Machine-learning estimates, not calculations

ML-r²SCAN+rVV10 gives orthorhombic CuTe(001)/wurtz-kesterite Ag2ZnSiS4(010) (remark: this method failed a lab check: work of separation) a W_sep of 0.32 J/m².
ML-r²SCAN+rVV10 predicts that P42/ncm AuBr(001) on Amm2 BaTiO3(100) has a W_sep of 0.47 J/m².